{"compound": "Zr7Pd35Te12", "space_group": "C2/m", "system": "(001) surface", "method": "ML-r²SCAN", "r²SCAN adsorption energy of H [eV]": -0.2}
{"compound": "largely disordered Au3Al on amorphous Al2O3", "method": "ML-r²SCAN", "remark": "a learned potential made the glass", "rigid work of separation [J m-2]": 1.5}
{"compound": "TaOBrCl2", "space_group": "C2/c", "method": "ML-r²SCAN+rVV10", "me* [mₑ]": 4}
{"compound": "Rb2AgBr3", "space_group": "Pnma", "system": "(012) surface, from the bulk band edges", "method": "ML-r²SCAN+rVV10", "ionisation energy [eV]": 5.5}
{"compound": "Ge6ON2", "space_group": "Pnnm", "method": "ML-PBEsol", "intrinsic resistivity at 300 K [μΩ·cm]": 45}
{"compound": "Ca2Au2In3", "space_group": "C2/m", "method": "ML-r²SCAN", "enthalpy of formation [eV/atom]": -0.6}
{"compound": "a-Si0.44Sr0.38Mg0.18O1.139N0.201", "method": "an ML model of a learned potential", "specific mass [g/cm3]": 3.5}
{"compound": "BS", "space_group": "P-3c1", "system": "neutral V_S, S-rich", "method": "ML-r²SCAN", "ΔEf [eV]": 4.5}